RaSi6N8 [No. 44] was studied in ML-HSE06, where its high-frequency dielectric constant ε_∞ equals 4.29.
Within ML-HSE06, potassium scandium tungstate [No. 12] is found to have a high-frequency dielectric constant ε_∞ of 3.47.
Within ML-HSE06, on the structure from r²SCAN, K3Ta2TiCo2O12 [No. 12] is found to have a high-frequency dielectric constant ε_∞ of 4.99.
Within ML-r²SCANh, Sr2AlSbO5 [No. 29] is found to have a high-frequency dielectric constant ε_∞ of 3.42.
ordered K0.5Na0.5Sn0.5Si1.5As3 [No. 2] was studied in ML-r²SCAN, where its high-frequency dielectric constant ε_∞ equals 8.7.
Within ML-r²SCAN and r²SCAN+rVV10, BaBi2Te4 [No. 62] is found to have a high-frequency dielectric constant ε_∞ of 15.2.
SnSbSeSH [No. 12] was studied in ML-HSE06+D3, where its high-frequency dielectric constant ε_∞ equals 10.5.
Within ML-HSE06, DyH2Br [No. 166] is found to have a high-frequency dielectric constant ε_∞ of 4.99.
Within ML-HSE06, LaPSe4 [No. 2] is found to have a high-frequency dielectric constant ε_∞ of 5.80.
Pb4(CO3)I6·H2O [No. 11] was studied in ML-r²SCAN, where its high-frequency dielectric constant ε_∞ (r2SCAN) equals 5.58.
KNiPO4·H2O [Pmn21] was studied in ML-HSE06, where its high-frequency dielectric constant ε_∞ equals 2.64.
Within ML-HSE06, NaLiIrF6 [No. 163] is found to have a high-frequency dielectric constant ε_∞ of 2.23.